Compound; Symmetry; System; Theory; Remark; Result
KGdHfO4; Cmcm; -; ML-HSE06; -; estimated VBM–CBM gap 5.24 eV
CaNb4Mn2(110) surface; P-1; -; ML-PBEsol; -; work function Φ 3.29 eV
P63mc CdS(10-10) on Fm-3m RbCl(100); -; -; ML-r²SCAN+rVV10; this method failed a lab check; interfacial work of separation 0.33 J/m²
C13H17NO4S; P2_1; at 300 kelvin; ML-r2SCAN; -; phonon thermal conductivity of the isotopically pure crystal 1.22 W m-1 K-1
amorphous Y0.8Al0.2O1.5 on 3C-SiC; -; -; ML-r²SCAN with hybrid band edges; "a learned potential made the glass; this method failed a lab check"; electron barrier height 2.85 eV
a-AsSbSeS (atomic ratio As:Sb:Se:S = 13:11:68:8); -; -; ML-r2SCAN; a learned potential made the glass; zero-frequency dielectric constant 12.9
GdZr2Nb5Rh2(001) surface; P4mm; -; ML-r2SCAN; -; work function Φ 2.74 eV
Pd3AuAl4; R3; -; ML-PBEsol; -; shear modulus 72 GPa
Rh; Fm-3m; Co at infinite dilution; ML-r2SCAN; -; solution energy E_sol (elemental solute reference) 0.16 eV
Ti2AlC contact to α-Ga2O3(0001); -; -; ML-r2SCAN; -; interface energy -4.25 J/m²
a-Bi36.7Zn4.1O59.2; -; -; ML-r2SCAN; a learned potential made the glass; zero-frequency dielectric constant 24.7
a-GeTiO3 in contact with GaN; -; -; ML-r²SCAN with hybrid band edges; "a learned potential made the glass; this method failed a lab check"; electron barrier height 1.15 eV
In2SnTe; I-42d; (101) surface; ML-r2SCAN; -; work function Φ 4.38 eV
solid solution of fluorine in copper at a temperature of 400 K; -; -; ML-r2SCAN; -; ΔG_seg at grain boundaries -1.01 eV
Se(10-10)/Rb2PtS2(001) heterostructure; -; -; ML-r²SCAN+rVV10 with HSE06 band edges; -; hole barrier from the film into the substrate -0.74 eV
BaZnSn2Se6; P1; -; ML-r2SCAN; -; estimated VBM–CBM gap 1.82 eV
interface of CdSe with InAsP (P fraction 0.5) on InP(001); -; -; ML-HSE06 + spin-orbit coupling; this method failed a lab check; hole barrier from the first layer into the second layer -0.56 eV
MgHgSe2; P-4m2; Zn on Mg's site; ML-HSE06; further charges may be stable; (0/+1) CTL above the VBM 0.01 eV
W2FePdSn2; I-42d; -; ML-r2SCAN; -; hole effective mass 1.51 mₑ
BeTe3IrO12; P-1; -; ML-r2SCAN; without LO-TO splitting; highest optical phonon frequency at Γ 858 cm^-1
Sc4Au2CN; P2/m; -; ML-r²SCAN, quasi-harmonic to first order; -; mean linear thermal expansion coefficient at 300 K from r2SCAN 10.2 ppm/°C
amorphous Ge18In72Se10; -; -; ML-r²SCAN+rVV10; a learned potential made the glass; volumetric mass density 6.33 g/cc
Hf4Au7Ge6; Im-3m; -; ML-r2SCAN; -; room-temperature resistivity 99 μΩ-cm
Ti3Mo2N3(001) surface; I4/mmm; -; ML-r2SCAN; -; surface energy 1.53 J/m²